Crystal & Symmetry & Method & Spectral position of the reflectivity minimum [nm] \\
\hline
orthorhombic Mo$_{5}$Ta$_{6}$Si & #71 & ML-r2SCAN meta-GGA & 437 \\
ZrFe2Ru2 & Cmcm & ML-r2SCAN meta-GGA & 498 \\
orthorhombic Co$_{2}$Ta$_{2}$Zr & #36 & ML-r2SCAN meta-GGA & 496 \\
Sr6PNb2 & R-3 & ML-r²SCAN+rVV10 & 489 \\